# Machine-learning estimates for known or invented materials (not simulated directly)

Calculations on BaCl2F8 (No. 82) with ML-r2SCAN meta-GGA yield an electronic permittivity of 2.5.
Calculations on HfTi3In2Co10 (I4mm) with ML-r2SCAN meta-GGA yield a plasma frequency of 2.6 eV.
With ML-r2SCAN+rVV10, we obtain for a stack of two Cr3S4 monolayers (remark: this method failed a lab check) a work of separation of 0.37 J/m².
With ML-r2SCAN meta-GGA, we obtain for amorphous Co60Ge24W16 oxide (remark: a learned potential made the glass) a static dielectric constant of 11.
Calculations on SnSe2 monolayer on an Os (0001) electrode with ML-r2SCAN+rVV10 yield a unrelaxed work of separation of 5.0 J/m².
Calculations on amorphous SiO2-Ta2O5-Y2O3-TiO2 (25 mol% Ta2O5, 13.9 mol% Y2O3 and 8.3 mol% TiO2, balance SiO2) with ML-r2SCAN meta-GGA (remark: a learned potential made the glass) yield a predicted gap with tail states of 3.6 eV.
Calculations on manganese thiophosphate (MnPS3) (No. 162) with ML-HSE06 hybrid DFT yield a predicted band gap of 3.0 eV.
Calculations on Sc2PdAg (No. 225) with ML-r2SCAN meta-GGA yield an energy of formation of -0.6 eV/atom.
Calculations on a film of Ni2Ga3 on 4H-SiC (000-1) with ML-r2SCAN meta-GGA yield an interface energy of 1.9 J/m².
Calculations on InAsS3 (No. 4) (carriers: holes) with ML-HSE06 with spin-orbit coupling where it matters, averaged at 300 K, over all directions yield a mean hole mass in HSE06 of 1.1 mₑ.
With ML-r2SCAN meta-GGA, we obtain for LaRu2Zn (No. 142) a shear modulus of 32 GPa.
With ML-r2SCAN+rVV10, we obtain for Zn2InOF5 (No. 31) a hole mass of 4 m_e.